Estimated by a model fitted to DFT

hexagonal PtSn(10-10) on monoclinic ZrTe3(10-1) | surrogate r2SCAN+rVV10 | work of interfacial separation: 0.91 J m-2
tetragonal Sr4P2O(001) on cubic Si(100) | surrogate r2SCAN+rVV10 | work of interfacial separation: 1.42 J m-2
hexagonal Zr(10-10) on hexagonal PbI2(0001) [4H polytype] | surrogate r2SCAN+rVV10 (remark: this method failed a lab check: work of separation) | work of interfacial separation: 1.25 J m-2
cubic Sr3SnO(100) on SiO2(001) (P41212) | surrogate r2SCAN+rVV10 (remark: this method failed a lab check: work of separation) | work of interfacial separation: 2.9 J m-2
V(110)/polar orthorhombic hafnia-type HfO2(100) interface | surrogate r2SCAN+rVV10 (remark: this method failed a lab check: a work of adhesion's change between two substrates) | work of separation (WoS): 2.78 J m-2
P63/mmc NbSe2(0001) on P-3m1 TiTe2(0001) | surrogate r2SCAN+rVV10 | work of interfacial separation: 0.34 J m-2
orthorhombic GeS(001) on cubic AlSb(110) | surrogate r2SCAN+rVV10 | work of interfacial separation: 0.44 J m-2
Ni(001) on Mo-ended Mo3Si(110) (A15 structure) | surrogate r2SCAN+rVV10 (remark: this method has passed no lab check, and failed one on pairs that react) | work of separation (WoS): 4.85 J m-2
P21 HfZrO4(001) [ferroelectric hafnia (100)] on R-3c Ba3W2O9(01-12) | surrogate r2SCAN+rVV10 | work of interfacial separation: 0.82 J m-2
cubic V3Si(111) on cubic RuSi(100) | surrogate r2SCAN+rVV10 (remark: this method failed a lab check: work of separation) | work of interfacial separation: 4.32 J m-2
orthorhombic BaI2(001) on InSe(0001) (P-6m2) | surrogate r2SCAN+rVV10 | work of interfacial separation: 0.2 J m-2
trigonal AgScSe2(0001) on rhombohedral Sr2NBr(0001) | surrogate r2SCAN+rVV10 | work of interfacial separation: 0.46 J m-2